Estimates, from a fitted model

ML-estimated elastic constant C12 [GPa]
molybdenum phosphide (Mo2P) is 180
cadmium silver chloride (CdAgCl3) is 26
magnesium beryllium oxide (Mg0.83Be0.17O) is 90
lanthanum oxide (LaO) is 61
intermetallic Fe0.16Ni0.84 is 150
manganese phosphide (MnP2) is 49
lithium cesium chloride (LiCsCl2) is 12
intermetallic Cu0.98Au0.02 is 120